| formula | space group | system | method | remark | result |
|---|---|---|---|---|---|
| Sr2Y6SbSe7 | Fm-3m | - | ML-r²SCAN | - | enthalpy of formation -2.01 eV atom⁻¹ |
| Al<sub>6</sub>Mn<sub>4</sub>NiZn<sub>8</sub>Zr<sub>4</sub> | Cmcm | - | ML-r²SCAN | - | estimated band gap 0.00 eV |
| interface between TaNi<sub>2</sub>Ga and Si(001), with Li segregated at the interface | - | - | ML-r²SCAN with HSE06 band edges | this method failed a lab check | Schottky barrier Φ<sub>n</sub> 0.40 eV |
| AgCa<sub>4</sub>Cl<sub>6</sub>HgSe<sub>3</sub> | P2<sub>1</sub>/c | - | ML-r²SCAN+rVV10, quasi-harmonic to first order | - | r²SCAN orientation-averaged coefficient of linear thermal expansion at room temperature 18.4 10⁻⁶/K |
| In<sub>5</sub>IrSr | P4/mmm | neutral Vac<sub>Ir</sub>, iridium-rich environment | ML-r²SCAN | - | formation enthalpy 1.64 eV |
| LaSbTi | I4/mmm | (1 1 0) surface plane | ML-r²SCAN | - | surface energy γ 1.00 J/m² |
| amorphous As36Zr64 | - | - | ML-r²SCAN+rVV10 | a learned potential made the glass | ρ 6.47 g/cm³ |
| glassy Si–Al–O–N (39.4 at.% Si, 2.5 at.% Al, 9.3 at.% O and 48.8 at.% N) | - | - | ML-r²SCAN with HSE06's shift | a learned potential made the glass; this method failed a lab check | estimated E<sub>g</sub> (Tauc) 4.73 eV |
| glassy B<sub>20</sub>Y<sub>8.7</sub>Si<sub>6.4</sub>P<sub>2.6</sub>O<sub>62.3</sub> | - | - | ML-r²SCAN | a learned potential made the glass | dielectric constant κ (static) 6.90 |
| CuZn(110)/Si-terminated La<sub>2</sub>SiO<sub>5</sub>(010) interface | - | - | ML-r²SCAN+rVV10 | this method failed a lab check | interface separation energy 0.76 J/m² |
| C<sub>14</sub>H<sub>30</sub>N<sub>2</sub>O<sub>14</sub> | P-1 | H<sub>C</sub> | ML-r²SCAN+rVV10 with HSE06 band edges | further charges may be stable | (+/0) charge transition level above the VBM 1.59 eV |
| glassy Si–Al–B–O–N (29 at.% Si, 7.4 at.% Al, 2.7 at.% B, 35.9 at.% O and 24.9 at.% N) | - | - | ML-r²SCAN | a learned potential made the glass | dielectric constant κ (static) 6.31 |
| glassy Si–La–Al–O–N (31.6 at.% Si, 3.3 at.% La, 1.5 at.% Al, 50.3 at.% O and 13.4 at.% N) | - | - | ML-HSE | a learned potential made the glass | estimated band gap E<sub>g</sub> including band-tail states 4.69 eV |
| MnNi<sub>4</sub>O<sub>14</sub>V | P-3 | - | ML-r²SCAN+U | - | conduction-band effective mass 4.4 m₀ |
| GeInLi | F-43m | - | ML-DFT-LDA | - | elastic shear modulus 37.5 GPa |
| B<sub>4</sub>In<sub>3</sub> | R-3m | - | ML-r²SCAN | - | α<sub>V</sub>/3 at room temperature 12.7 10⁻⁶/K |